Machine-learning estimates, not calculations

When Cmce CoGe₂ (110) covered by Cmce Ga (111) is calculated with ML-estimated r2SCAN+rVV10, the work of separation is 2.52 J/m². When C2/c Nb2O5(100) on Fm-3m CaF2(110) is calculated with ML-estimated r2SCAN+rVV10, the work of separation is 0.82 J/m². When Fm-3m Yb (111) covered by C2/m TiO (20-1) is calculated with ML-estimated r2SCAN+rVV10, the work of separation is 1.43 J/m². We ran ML-estimated r2SCAN+rVV10 on P4mm PbTiO₃ (100) covered by Pm-3m BaNbO₃ (110) (remark: this method failed a lab check: work of separation) and found that its work of separation is 2.15 J/m². When Im-3m Ta (100) covered by P6₂22 TaGe₂ (10-10) is calculated with ML-estimated r2SCAN+rVV10, the work of separation is 4.12 J/m². We ran ML-estimated r2SCAN+rVV10 on Pnma LaYO₃ (100) covered by Pnnm OsP₂ (101) and found that its work of separation is 1.51 J/m². We ran ML-estimated r2SCAN+rVV10 on R-3m Sb₂Te₃ (0001) covered by I4₁/amd Mo₂N (001) (remark: this method failed a lab check: work of separation) and found that its work of separation is 1.64 J/m². When I4/mmm Pt2Si(112) on Pnma SnS(100) is calculated with ML-estimated r2SCAN+rVV10 (remark: this method failed a lab check: work of separation), the work of separation is 1.15 J/m². When Be(0001) on MoO2(−101) (tugarinovite structure) is calculated with ML-estimated r2SCAN+rVV10 (remark: this method has passed no lab check, and failed one on pairs that react), the work of separation is 2.79 J/m². We ran ML-estimated r2SCAN+rVV10 on R-3m Ba₂NF (0001) covered by P6₃/mmc Pt₂Si₃ (0001) (remark: this method failed a lab check: work of separation) and found that its work of separation is 1.14 J/m². When Pm-3m HfIr₃ (100) covered by Fdd2 Y₃Ge₅ (001) is calculated with ML-estimated r2SCAN+rVV10, the work of separation is 5.56 J/m². When P2₁/c Co₂Al₉ (101) covered by Pm-3n W (111) is calculated with ML-estimated r2SCAN+rVV10, the work of separation is 4.9 J/m². When P4/mmm NbIr(100) on C2/m HgCdO2(11-1) is calculated with ML-estimated r2SCAN+rVV10 (remark: this method failed a lab check: work of separation), the work of separation is 4.1 J/m². When F-43m GaN (100) covered by Fd-3m LaMg₂ (100) is calculated with ML-estimated r2SCAN+rVV10 (remark: this method failed a lab check: work of separation), the work of separation is 4.34 J/m². We ran ML-estimated r2SCAN+rVV10 on Cmc2₁ WP₂ (010) covered by P6/mmm HfB₂ (10-11) and found that its work of separation is 2.11 J/m². When Pnma TiSi(001) on Fm-3m Cu(100) is calculated with ML-estimated r2SCAN+rVV10, the work of separation is 2.92 J/m².